Surrogate-model predictions

rutile tin(IV) oxide, Si_Sn-La_Sn associate by ML-predicted HSE06 (remark: shallow levels aren't counted) => charge-state transition level (+/2+) under the CBM 2.81 eV
zinc blende Si0.5Ge0.5 in F-43m, H_i-Sc_Si associate, long-range-ordered alloy by ML-HSE06 => pair binding energy (isolated defects minus complex) for Fermi level in the middle of the gap 0.72 eV